Values estimated by a neural network

We ran ML-r²SCAN with HSE06 band edges on interstitial Se in Cd2SeS (space group R3m) (in the growth that favours it most) (remark: further charges may be stable) and found that its defect formation energy at mid-gap is 1.57 eV.

We ran ML-r²SCAN with HSE06 band edges on an O-site vacancy (V_O) in Mg16HfTi7O32 (space group C2) (Δμ at the growth limit of lowest defect ΔHf) (remark: further charges may be stable) and found that its defect formation energy at mid-gap is -0.58 eV.

When a Mg dopant on a Li site (Mg_Li) in Li3TaO4 (space group C2/c) (Δμ at the growth limit of lowest defect ΔHf) is calculated with ML-r²SCAN with HSE06 band edges (remark: further charges may be stable), the defect formation energy at mid-gap is -1.11 eV.

When a Mn dopant on an Al site (Mn_Al) in CdAlAsSe (space group R3m) (Δμ at the growth limit of lowest defect ΔHf) is calculated with ML-r²SCAN+rVV10 with HSE06 band edges (remark: further charges may be stable), the defect formation energy at mid-gap is 0.80 eV.

When a Te-site vacancy (V_Te) in MnAl2Te2S2 (space group R3m) (Δμ at the growth limit of lowest defect ΔHf) is calculated with ML-r²SCAN+rVV10 with HSE06 band edges (remark: further charges may be stable), the defect formation energy at mid-gap is 1.89 eV.

We ran an ML model of the study of a defect (r²SCAN+rVV10, against HSE06's band edges) on O at an interstitial site (O_i) in ScCd8Ga7P8S8 (space group P1) (remark: further charges may be stable) and found that its E_form (mid-gap Fermi level, growth conditions favoring the defect) is 1.80 eV.

We ran ML-r²SCAN with HSE06 band edges on interstitial Na in NaMg(CO3)(OH) (space group Pmn21) (in the growth that favours it most) (remark: further charges may be stable) and found that its defect formation energy at mid-gap is 1.83 eV.

When antisite C on the F sublattice (C_F) in C10H6F2N4 (space group P-1) (Δμ at the growth limit of lowest defect ΔHf) is calculated with ML-r²SCAN with HSE06 band edges (remark: further charges may be stable), the defect formation energy at mid-gap is 2.45 eV.